# Output of a DFT surrogate for real and hypothetical materials (not calculations)

Pmc21 AlGaN2(010) [wurtzite (10-10)] on Pnma SrCO3(001) / ML-r2SCAN+rVV10 (remark: this method failed a lab check) / work per unit area to separate the interface into two free surfaces: 1.03 J m-2
tetragonal BaO2(110) deposited on 6H SiC(0001)B / ML-r2SCAN+rVV10 (remark: this method failed a lab check) / work per unit area to separate the interface into two free surfaces: 2.09 J m-2
orthorhombic BaH2(100) deposited on PbFCl-type CaHBr(001) / ML-r2SCAN+rVV10 (remark: this method failed a lab check) / work per unit area to separate the interface into two free surfaces: 0.32 J m-2
CsCl-type TmTl(110) deposited on tetragonal BaTiO3(210) / ML-r2SCAN+rVV10 (remark: this method failed a lab check) / work per unit area to separate the interface into two free surfaces: 2.30 J m-2
rhombohedral RhF3(01-12) deposited on Td-WTe2(001) / ML-r2SCAN+rVV10 (remark: this method failed a lab check) / work per unit area to separate the interface into two free surfaces: 0.61 J m-2
C15 YRh2(100) deposited on cubic ZrN(100) / ML-r2SCAN+rVV10 (remark: this method failed a lab check) / work per unit area to separate the interface into two free surfaces: 2.65 J m-2
NaCl-type ThGe(100) deposited on cubic ZnAl2O4(111) / ML-r2SCAN+rVV10 (remark: this method failed a lab check) / work per unit area to separate the interface into two free surfaces: 2.48 J m-2
tetragonal W5Si3(100) deposited on A15 Cr3Si(110), coincidence cell 3 / ML-r2SCAN+rVV10 (remark: this method failed a lab check) / work per unit area to separate the interface into two free surfaces: 4.71 J m-2
cubic InP(100) deposited on orthorhombic Bi2S3(100) / ML-r2SCAN+rVV10 (remark: this method failed a lab check) / work per unit area to separate the interface into two free surfaces: 0.48 J m-2
P21/m ZrSe3(001) on P63/mmc WS2(0001) / ML-r2SCAN+rVV10 (remark: this method failed a lab check) / work per unit area to separate the interface into two free surfaces: 0.30 J m-2
tetragonal ZrSiS(001) deposited on 6H SiC(0001)A, coincidence cell 2 / ML-r2SCAN+rVV10 (remark: this method failed a lab check) / work per unit area to separate the interface into two free surfaces: 1.76 J m-2
tetragonal Ti2N(110) deposited on tetragonal SnO2(100) / ML-r2SCAN+rVV10 (remark: this method failed a lab check) / work per unit area to separate the interface into two free surfaces: 5.18 J m-2
P63mc BeO(10-10) on P63/mmc Ru(0001) / ML-r2SCAN+rVV10 (remark: this method failed a lab check) / work per unit area to separate the interface into two free surfaces: 1.35 J m-2
tetragonal Ni3P(110) deposited on zinc-blende AlSb(110) / ML-r2SCAN+rVV10 (remark: this method failed a lab check) / work per unit area to separate the interface into two free surfaces: 1.54 J m-2
Pm-3m Cu3Au(100) on I41/amd ThCl4(101) / ML-r2SCAN+rVV10 (remark: this method failed a lab check) / work per unit area to separate the interface into two free surfaces: 0.59 J m-2
hexagonal NiAs(10-10) deposited on monoclinic Nb2O5(100) / ML-r2SCAN+rVV10 (remark: this method failed a lab check) / work per unit area to separate the interface into two free surfaces: 0.39 J m-2
orthorhombic GeS(001) deposited on fcc Cu(111), coincidence cell 2 / ML-r2SCAN+rVV10 (remark: this method failed a lab check) / work per unit area to separate the interface into two free surfaces: 1.25 J m-2
fcc Al(110) deposited on tetragonal SrAu2O4(110) / ML-r2SCAN+rVV10 (remark: this method failed a lab check) / work per unit area to separate the interface into two free surfaces: 5.11 J m-2
Fm-3m PbS(100) on P-6m2 WC(10-10) / ML-r2SCAN+rVV10 (remark: this method failed a lab check) / work per unit area to separate the interface into two free surfaces: 0.98 J m-2
P-3m1 ZrSe2(0001) on Pm-3m SrZrO3(110) / ML-r2SCAN+rVV10 (remark: this method failed a lab check) / work per unit area to separate the interface into two free surfaces: 0.39 J m-2
Pnma ZrPtGe(001) on P4/nmm LaOF(101) / ML-r2SCAN+rVV10 (remark: this method failed a lab check) / work per unit area to separate the interface into two free surfaces: 1.35 J m-2
cubic ZrN(100) deposited on monoclinic Ta2O5(110) / ML-r2SCAN+rVV10 (remark: this method failed a lab check) / work per unit area to separate the interface into two free surfaces: 1.64 J m-2
cubic HfO2(110) deposited on cubic SiC2N4(111) / ML-r2SCAN+rVV10 (remark: this method failed a lab check) / work per unit area to separate the interface into two free surfaces: 1.65 J m-2
cubic La2O3(110) deposited on rhombohedral Sr2NBr(10-14) / ML-r2SCAN+rVV10 (remark: this method failed a lab check) / work per unit area to separate the interface into two free surfaces: 0.93 J m-2
hexagonal InN(10-10) deposited on rhombohedral Al2O3(0001) / ML-r2SCAN+rVV10 (remark: this method failed a lab check) / work per unit area to separate the interface into two free surfaces: 1.51 J m-2
trigonal MgCl2(0001) deposited on α-SnWO4(010) / ML-r2SCAN+rVV10 (remark: this method failed a lab check) / work per unit area to separate the interface into two free surfaces: 0.13 J m-2
rutile RuO2(101) deposited on tetragonal InGaP2(100) [zincblende (110)] / ML-r2SCAN+rVV10 (remark: this method failed a lab check) / work per unit area to separate the interface into two free surfaces: 1.38 J m-2
P-4m2 InGaSb2(001) [zincblende (100)] on Fm-3m Li2O(111) / ML-r2SCAN+rVV10 (remark: this method failed a lab check) / work per unit area to separate the interface into two free surfaces: 0.50 J m-2
orthorhombic GeSe(001) deposited on cubic LaZn(100) / ML-r2SCAN+rVV10 (remark: this method failed a lab check) / work per unit area to separate the interface into two free surfaces: 2.30 J m-2
cubic LaSn3(100) deposited on tetragonal BaTe3(101) / ML-r2SCAN+rVV10 (remark: this method failed a lab check) / work per unit area to separate the interface into two free surfaces: 1.20 J m-2
Im-3m Na(111) on P4/mbm Ta3B2(110), fit 2 / ML-r2SCAN+rVV10 (remark: this method failed a lab check) / work per unit area to separate the interface into two free surfaces: 1.60 J m-2
tetragonal Ba2SnO4(001) deposited on orthorhombic InS(100) / ML-r2SCAN+rVV10 (remark: this method failed a lab check) / work per unit area to separate the interface into two free surfaces: 0.28 J m-2